Machine-learning estimates, not calculations

1. theta-Al2O3 (C2/m), As_Al-N_O pair: ML-predicted HSE06 (remark: shallow levels aren't counted) transition level above valence band (0/-1) 4.39 eV
2. 4H-SiC, C-site Mg with an adjacent C vacancy, q = -4: surrogate r2SCAN activation energy for migration 4.31 eV
3. HfO2 (Pca21), Ni_i interstitial beside Fe in place of one Hf atom: estimated HSE06 binding energy (positive if they attract) (Fe_Hf(-2) + Ni_i(-1) → Fe_Hf–Ni_i(-3)) 0.42 eV
4. Si, defect pair of a substitutional Sb impurity and vanadium at an interstitial site: estimated HSE06 (remark: shallow levels aren't counted) (1+/0) level relative to the valence band maximum 0.95 eV
5. ZrO2 (P42/nmc), vacancy-assisted N on O sites (with V_O), q = +1, tetragonal: surrogate r2SCAN rate-limiting migration barrier 1.13 eV
6. β-Ga2O3, interstitial Ga next to interstitial Ga: estimated HSE06 energy gain upon Ga_i(+1) + Ga_i(+1) → Ga_i–Ga_i(+2) 0.38 eV